Machine-learning estimates, not calculations

Within ML-predicted HSE06, In substituting for C with interstitial H as its nearest neighbour in cubic diamond (C) (remark: shallow levels aren't counted) is found to have a thermodynamic charge transition level (0/-1) from the valence band of 4.58 eV.
The Be_Ga-Hf_Ga pair in zinc-blende GaP was studied in ML-estimated HSE06, where its binding energy of the pair in charge state 0 equals 0.4 eV.